La2Nb5Al3Zn10Se4 (space group P4/nmm) | ML-r²SCAN | plasma frequency 2.87 eV
V6SbSe2Pd3 (space group C2/m) | ML-r2SCAN+rVV10 | plasma frequency 1.73 eV